compound, method, unrelaxed work of separation W_sep [J m⁻²]
monolayer ZrSe2 on RhTe2, ML-r2SCAN+rVV10, 0.30
ML h-BN contacted by AuIn2(111), ML-r2SCAN+rVV10, 0.28
ML HfSe2 contacted by Tl(10-10), ML-r2SCAN+rVV10, 0.48
ML HfS2 contacted by Ir(100), ML-r2SCAN+rVV10, 2.03
monolayer GaS on Al(100), ML-r2SCAN+rVV10, 0.27
ML TiS3 contacted by Au(111), ML-r2SCAN+rVV10, 0.64
ML WSi2N4 contacted by Td-MoTe2, ML-r2SCAN+rVV10, 0.27
monolayer Bi2Te3 on Td-WTe2, ML-r2SCAN+rVV10, 0.25